These calculated values have been blurred a little, so none is exact.

The short answer is that the approximate r2SCAN upper-bound migration barrier for 2D percolation within the (1 0 0) plane for migration of the Sc<sub>Hf</sub>–V<sub>Hf</sub> pair in monoclinic HfO<sub>2</sub> (q = -5) (remark: The guest and the vacancy have formal charges of one sign, so they may repel, and be kept together only by the definition) is about 2.5 eV.
Within the approximate r2SCAN approximation, the upper limit on E<sub>mig</sub> for 3D diffusion for interstitial Ga diffusion in θ-Al<sub>2</sub>O<sub>3</sub> (q = +1) takes the value about 2.31 eV.
Next is interstitial Ni diffusion in zircon-type O<sub>4</sub>SiZr (q = 0), where approximate r2SCAN puts the upper limit on E<sub>mig</sub> for 3D diffusion at 2.24 eV.
For the upper limit on E<sub>mig</sub> for 3D diffusion of Cr migration by the vacancy mechanism in TaN (P-6m2, WC-type, on Ta's site, paired with a vacancy of Ta), approximate r2SCAN yields about 3.95 eV.
We report the approximate r2SCAN upper-bound migration barrier for 2D percolation within the (2 0 -1) plane for interstitial Li diffusion in β-Ga<sub>2</sub>O<sub>3</sub> (q = +1) as about 1.2 eV.
The approximate r2SCAN value of the upper limit on E<sub>mig</sub> for 3D diffusion for interstitial Ge diffusion in garnet Al<sub>5</sub>O<sub>12</sub>Y<sub>3</sub> (q = +2) is about 0.94 eV.
Result for interstitial Cu diffusion in ordered ferroelectric Hf<sub>0.5</sub>Zr<sub>0.5</sub>O<sub>2</sub> (q = +1), approximate r2SCAN level, upper-bound migration barrier for 2D percolation within the (0 1 0) plane: about 1.50 eV.
Using approximate r2SCAN, we find that the upper limit on E<sub>mig</sub> for 3D diffusion for interstitial F diffusion in rhombohedral AlLaO<sub>3</sub> (q = +1) (remark: r2SCAN's barrier changed by +0.34 eV from the smaller supercell to the larger, so it may not be converged in the cell's size; At the highest saddle the closed shell isn't the lowest electronic state) is 2.76 eV.
Q: What is the approximate r2SCAN upper limit on E<sub>mig</sub> for 3D diffusion for Al migration by the interstitial mechanism in ZrSiO4 (I41/amd, zircon-type, charge +3)? A: 1.92 eV.
Based on approximate r2SCAN, the upper limit on E<sub>mig</sub> for 3D diffusion for migration of the Ca<sub>Al</sub>–V<sub>Al</sub> pair in corundum Al<sub>2</sub>O<sub>3</sub> (q = -4) (remark: 2 of the search's elastic bands or relaxations gave no result, which could hide a lower path; The guest and the vacancy have formal charges of one sign, so they may repel, and be kept together only by the definition) is estimated at 2.64 eV.
The value we adopt for the approximate r2SCAN upper limit on E<sub>mig</sub> for 3D diffusion of interstitial Ar diffusion in ordered ferroelectric Hf<sub>0.5</sub>Zr<sub>0.5</sub>O<sub>2</sub> (q = 0) (remark: r2SCAN's barrier changed by -0.35 eV from the smaller supercell to the larger, so it may not be converged in the cell's size) is 2.99 eV.
With exchange and correlation described by approximate r2SCAN, the upper-bound migration barrier for 2D percolation within the (0 1 0) plane for interstitial Hf diffusion in monoclinic O<sub>2</sub>Zr (q = +2) is about 2.6 eV.
Question: For Ag migration by the interstitial mechanism in SiC (P63mc, 4H, charge +1), what is the upper limit on E<sub>mig</sub> for 3D diffusion in approximate r2SCAN? Answer: 1.30 eV.
For H migration by the interstitial mechanism in TiSi2 (Fddd, C54), the upper limit on E<sub>mig</sub> for 3D diffusion at the approximate r2SCAN level of theory is 0.2 eV.
Using approximate r2SCAN, we find that the upper limit on E<sub>mig</sub> for 3D diffusion for interstitial Hf diffusion in rutile GeO<sub>2</sub> (q = +2) (remark: At the lowest form or the saddle a carrier is only weakly bound, and spreads over much of the supercell) is about 2.83 eV.
We consider interstitial Sb diffusion in tetragonal OSn (q = +1), for which the approximate r2SCAN upper limit on E<sub>mig</sub> for 3D diffusion is 1.32 eV.
We consider interstitial Ta diffusion in 4H-CSi (q = 0, unpaired electrons: 1), for which the approximate r2SCAN upper limit on E<sub>mig</sub> for 3D diffusion is about 3.14 eV.
